{"compound": "NiP3 on CdS(000-1)", "method": "ML-DFT-r2SCAN", "interfacial energy [J/m^2]": 0.90}
{"compound": "As₃Pb", "space_group": "P6₃/mmc", "method": "ML-PBEsol + spin-orbit coupling", "intrinsic resistivity at 300 K [μΩ cm]": 41.0}
{"compound": "Co₂VScSb₂", "space_group": "Pmn2₁", "method": "ML-DFT-HSE06", "optical dielectric constant": 18.6}
{"compound": "GaY on amorphous ZrO₂", "method": "ML-DFT-r2SCAN", "remark": "a learned potential made the glass", "unrelaxed work of separation [J/m^2]": 3.56}
{"compound": "AuNaSeS₃", "space_group": "P2₁/m", "method": "ML-DFT-r2SCAN", "mh* [m_0]": 1.33}
{"compound": "HfCaGe₂O₇", "space_group": "C2", "method": "ML-DFT-r2SCAN", "mh* [m_0]": 3.20}
{"compound": "Ba9As16Te9", "space_group": "Pmn21", "method": "ML-r2SCAN+rVV10", "shear modulus of elasticity [GPa]": 14.3}
{"compound": "Cs2LiGaBr6", "space_group": "Fm-3m", "system": "(111) surface", "method": "ML-DFT-r2SCAN", "ionization potential [eV]": 6.07}
{"compound": "ZrGa/CdTe(001) stack", "method": "ML-r2SCAN with HSE06 band edges", "remark": "this method failed a lab check", "ΦBn [eV]": 0.47}
{"compound": "(311)-oriented spinel calcium chromite surface", "method": "ML-r2SCAN+U", "specific surface energy [J/m^2]": 1.59}
{"compound": "Ni₈Ag₄Ge₃O₁₆", "space_group": "P3̄m1", "system": "neutral O vacancy, O-rich", "method": "ML-DFT-HSE06", "formation enthalpy [eV]": 3.24}
{"compound": "Re₂VTi₃O", "space_group": "Fd3̄m", "method": "ML-DFT-r2SCAN", "shear modulus of elasticity [GPa]": 113}